Read every value below as a machine-learned estimate of what the stated method would give, not as a calculation or measurement. Some random noise has been added.

The estimated DFT-r2SCAN prediction for the segregation energy (dopant energy at the best interface site minus that inside the semiconductor) of a single Mg atom replacing Si at the buried interface of Nb3Ge (A15)-covered Si(001) (remark: an idealized interface) is -3.2 eV.
We consider an extra Sc atom between lattice sites at the HfGe/Si(001) interface (remark: an idealized interface), for which the estimated DFT-r2SCAN segregation energy is -3.0 eV.
If you need the best-site segregation energy for substitutional N at the buried interface of Er5Si3 (Mn5Si3 type)-covered Ge(111) (remark: an idealized interface), estimated DFT-r2SCAN gives -3.8 eV.
Q: What is the estimated DFT-r2SCAN segregation energy (final minus initial energy as the dopant leaves the semiconductor interior for the best interface site) for an interface between a-Y0.6B0.4O1.5 and Si(001) containing an interstitial Au atom (remark: an idealized interface; a learned potential made the glass)? A: about -1.0 eV.
What does estimated DFT-r2SCAN give for the segregation energy (energy change on moving the dopant from inside the semiconductor to its most stable interface site) of H at an interstitial site at the interface between Er and SiGe(001) (remark: an idealized interface)? -2.1 eV.
Property: dopant segregation energy (best interface site relative to the semiconductor interior, negative if the interface is preferred); system: interstitial S in the interfacial region of EuSi2 (ThSi2 type)/Si(001) (remark: an idealized interface); estimated DFT-r2SCAN value: -4.2 eV.
When one P atom in place of a host Si atom at the boundary between Si(110) and a film of Zr5Ge3 (remark: an idealized interface) is treated with estimated DFT-r2SCAN, the segregation energy (energy change on moving the dopant from inside the semiconductor to its most stable interface site) is about -1.4 eV.
Modelling a single Ru interstitial placed at the Nb3Ge-on-Si(111) interface (remark: an idealized interface) with estimated DFT-r2SCAN, one finds that the interface segregation energy is -2.84 eV.
The estimated DFT-r2SCAN result for the solute segregation energy (energy with the dopant at its preferred interface site less that with it in the semiconductor) of an extra Pt atom between lattice sites sitting between the NiSi2 film and the Ge(001) surface (remark: an idealized interface) is about -1.7 eV.
The segregation energy per dopant atom that estimated DFT-r2SCAN assigns to substitutional Sb on the Si site placed at the Pd-on-Si(111) interface (remark: an idealized interface) is -0.9 eV.
Going by estimated DFT-r2SCAN, the interface segregation energy for interstitial Nb at the interface of Si(110) with an overlayer of GdSi (FeB type) (remark: an idealized interface) should be about -1.8 eV.
Here the segregation energy (minimum dopant energy over interface sites minus its energy within the semiconductor) for an interface between CoAl and Si(001) containing the Pt_i defect (remark: an idealized interface) is given by estimated DFT-r2SCAN as about -2.32 eV.
The estimated DFT-r2SCAN data give the best-site segregation energy (interface minus semiconductor interior) for substitutional P at the boundary between Si(110) and a film of CuS2 (remark: an idealized interface) as -1.0 eV.
